Neural-network predictions for materials that may not exist

ML-r2SCAN+rVV10 with HSE06 band edges predicts that the cubic HoTl(110)/hexagonal CdSe(101̄0) contact (remark: this method failed a lab check; 4f levels left out) has an n-type Schottky barrier of -0.22 eV.
ML-r2SCAN+rVV10 with HSE06 band edges predicts that Fm-3m Al(100) on P63/mmc Zr2N2S(0001) (remark: this method failed a lab check) has an n-type Schottky barrier of -0.18 eV.
ML-r2SCAN+rVV10 with HSE06 band edges predicts that the tetragonal YSi₂(001)/orthorhombic RuGa₂(001) contact (remark: this method failed a lab check) has an n-type Schottky barrier of 0.74 eV.
ML-r2SCAN+rVV10 with HSE06 band edges predicts that the cubic Pd(111)/tetragonal CuAlS₂(101) contact (remark: this method failed a lab check) has an n-type Schottky barrier of 1.94 eV.
ML-r2SCAN+rVV10 with HSE06 band edges predicts that the tetragonal La₂BiO₂(101)/cubic BaF₂(110) contact (remark: this method failed a lab check) has an n-type Schottky barrier of 1.91 eV.
ML-r2SCAN+rVV10 with HSE06 band edges gives the orthorhombic ScSi(010)/monoclinic LaNbO₄(110) contact (remark: this method failed a lab check) an n-type Schottky barrier of 0.72 eV.
ML-r2SCAN+rVV10 with HSE06 band edges predicts that Pm-3m ZrRu(100) on Pnna GeAsSe(001) (remark: this method failed a lab check) has an n-type Schottky barrier of 1.25 eV.
ML-r2SCAN+rVV10 with HSE06 band edges gives the hexagonal Ti₃AlC₂(0001)/monoclinic BiSe₂(100) contact (remark: this method failed a lab check) an n-type Schottky barrier of 0.53 eV.
ML-r2SCAN+rVV10 with HSE06 band edges predicts that the tetragonal MnPt(110)/tetragonal PbTiO₃(100) contact, fit 2 (remark: this method failed a lab check) has an n-type Schottky barrier of 0.45 eV.
ML-r2SCAN+rVV10 with HSE06 band edges predicts that P63/mmc Cr2AlC(0001) on Fm-3m CsH(100) (remark: this method failed a lab check) has an n-type Schottky barrier of 1.54 eV.
ML-r2SCAN+rVV10 with HSE06 band edges gives the hexagonal TaSi₂(101̄0)/rhombohedral RbSmO₂(0001) contact (remark: this method failed a lab check; 4f levels left out) an n-type Schottky barrier of 4.28 eV.
ML-r2SCAN+rVV10 with HSE06 band edges gives the orthorhombic IrGe(001)/cubic SiC₂N₄(100) contact, fit 2 (remark: this method failed a lab check) an n-type Schottky barrier of 3.66 eV.
ML-r2SCAN+rVV10 with HSE06 band edges predicts that the hexagonal Zr₂InN(0001)/hexagonal AlN(112̄0) contact (remark: this method failed a lab check) has an n-type Schottky barrier of 2.22 eV.
ML-r2SCAN+rVV10 with HSE06 band edges gives Pm-3m CoGa(110) on P3221 SiO2(10-10) (remark: this method failed a lab check) an n-type Schottky barrier of 3.87 eV.
ML-r2SCAN+rVV10 with HSE06 band edges predicts that the cubic Al(111)/orthorhombic MoO₃(100) contact (remark: this method failed a lab check) has an n-type Schottky barrier of 0.23 eV.
ML-r2SCAN+rVV10 with HSE06 band edges predicts that the cubic Au(111)/tetragonal AlInP₂(112) [zincblende (110)] contact, fit 3 (remark: this method failed a lab check) has an n-type Schottky barrier of 1.14 eV.